CdNi(SO3)2 [Cm]
functional: ML-r2SCAN+U
longitudinal sound velocity vL: 4.81 km/s

tetragonal nickel indium sulfide (Ni3InS2) [I4/mmm, tetragonal]
functional: ML-DFT-r2SCAN
longitudinal sound velocity vL: 4.88 km/s

SnPdZrPt2 [I-4m2]
functional: ML-DFT-r2SCAN
longitudinal sound velocity vL: 4.26 km/s

C18H20P2N8 [P-1]
functional: ML-r2SCAN+rVV10
longitudinal sound velocity vL: 3.69 km/s

trigonal intermetallic Ra4LaGa5Sn [P-3m1, trigonal]
functional: ML-DFT-r2SCAN
longitudinal sound velocity vL: 3.03 km/s

La3Y2Mg3 [Immm]
functional: ML-DFT-r2SCAN
longitudinal sound velocity vL: 3.69 km/s

trigonal LaPbSbO6 [P312, trigonal]
functional: ML-DFT-r2SCAN
longitudinal sound velocity vL: 5.30 km/s

orthorhombic lanthanum nickel platinum carbide (LaNi2PtC) [Imma, orthorhombic]
functional: ML-DFT-r2SCAN
longitudinal sound velocity vL: 4.63 km/s

monoclinic intermetallic Ni2Pt6Sn [C2/m, monoclinic]
functional: ML-DFT-r2SCAN
longitudinal sound velocity vL: 4.26 km/s

trigonal intermetallic MgZrIrGa [P-3m1, trigonal]
functional: ML-DFT-r2SCAN
longitudinal sound velocity vL: 4.65 km/s

Sc6Ir5Ni [Immm]
functional: ML-DFT-r2SCAN
longitudinal sound velocity vL: 4.83 km/s

tetragonal thallium titanium oxide (Tl4TiO4) [P4/mbm, tetragonal]
functional: ML-DFT-r2SCAN
longitudinal sound velocity vL: 2.19 km/s

trigonal barium magnesium copper nitride (Ba3Mg2Cu2N4) [P-3m1, trigonal]
functional: ML-DFT-r2SCAN
longitudinal sound velocity vL: 4.81 km/s

tetragonal intermetallic NiPdIn [P4/nmm, tetragonal]
functional: ML-DFT-r2SCAN
longitudinal sound velocity vL: 4.12 km/s

orthorhombic radium uranium oxide (RaUO4) [Pbcm, orthorhombic]
functional: ML-DFT-r2SCAN
longitudinal sound velocity vL: 4.04 km/s

Mg9Sc6MnNbW4 [Pmmn]
functional: ML-DFT-r2SCAN
longitudinal sound velocity vL: 4.84 km/s

triclinic La2SiO4Br2 [P-1, triclinic]
functional: ML-r2SCAN+rVV10
longitudinal sound velocity vL: 3.96 km/s

tetragonal Ni4GeFe3 [P4mm, tetragonal]
functional: ML-DFT-r2SCAN
longitudinal sound velocity vL: 5.68 km/s

monoclinic magnesium cadmium vanadium oxide (Mg6CdVO8) [P2_1/m, monoclinic]
functional: ML-r2SCAN+U
longitudinal sound velocity vL: 8.20 km/s

tetragonal barium gold silicide (Ba2Au7Si) [P-4m2, tetragonal]
functional: ML-DFT-r2SCAN
longitudinal sound velocity vL: 2.78 km/s

La3Pd7P4 [C2/m]
functional: ML-DFT-r2SCAN
longitudinal sound velocity vL: 4.67 km/s

rhombohedral calcium gallium arsenide (CaGa2As2) [R-3m, rhombohedral]
functional: ML-DFT-r2SCAN
longitudinal sound velocity vL: 5.03 km/s

La2RhPd3Al4 [P-4m2]
functional: ML-DFT-r2SCAN
longitudinal sound velocity vL: 4.45 km/s

monoclinic SrCaYSbO6 [Pc, monoclinic]
functional: ML-DFT-r2SCAN
longitudinal sound velocity vL: 6.73 km/s

Cr8CuAs10Pd2 [P21/m]
functional: ML-DFT-r2SCAN
longitudinal sound velocity vL: 4.90 km/s

tetragonal barium silver indium germanide (BaAg2InGe) [I4mm, tetragonal]
functional: ML-DFT-r2SCAN
longitudinal sound velocity vL: 3.46 km/s

orthorhombic intermetallic La2SnCuMg4 [Amm2, orthorhombic]
functional: ML-DFT-r2SCAN
longitudinal sound velocity vL: 4.38 km/s

hexagonal tantalum iron arsenide (TaFe6As4) [P-6m2, hexagonal]
functional: ML-DFT-r2SCAN
longitudinal sound velocity vL: 4.61 km/s

hexagonal CaZr4Zn2Si2Ni10 [P6_3/mmc, hexagonal]
functional: ML-DFT-r2SCAN
longitudinal sound velocity vL: 5.91 km/s

ScIn2CrSe6 [R3]
functional: ML-DFT-r2SCAN
longitudinal sound velocity vL: 4.37 km/s

monoclinic intermetallic Ca12Co5Ni2Os5 [C2/m, monoclinic]
functional: ML-DFT-r2SCAN
longitudinal sound velocity vL: 3.92 km/s

C10H12Br2N2Si [C2/c]
functional: ML-r2SCAN+rVV10
longitudinal sound velocity vL: 2.94 km/s